1. Sr₅Mg [P4/mmm]: ML-r2SCAN Young's modulus 18.9 GPa